Surrogate-model predictions for known or invented materials:

[ML-r2SCAN with HSE06's shift] amorphous silicon germanium oxynitride (Ge/(Si+Ge) = 0.47, N/(N+O) = 0.23) (remark: a learned potential made the glass; this method failed a lab check): estimated optical gap E_opt from Tauc extrapolation = 4.4 eV
[ML-r2SCAN] Ir₁₀Ga₃Al₃YLa₅Ca₃ (P-4m2, tetragonal): formation energy per atom = -0.8 eV per atom
[an ML model of the study of adsorption in HSE06 (starting from r2SCAN's structures)] YbPt4B (P6/mmm), (0001) surface: HSE06 adsorption energy of CO = -1.9 eV
[ML-HSE06] ScMnLa₂S₆ (P2₁/c, monoclinic): estimated E_gap = 1.0 eV